Estimated by a model fitted to DFT

The 1NN complex of Mo on the Zr sublattice with interstitial H in monoclinic ZrO2 was studied in surrogate HSE06, where its defect-pair binding energy for Mo_Zr(0) + H_i(+1) → Mo_Zr–H_i(+1) equals 0.13 eV.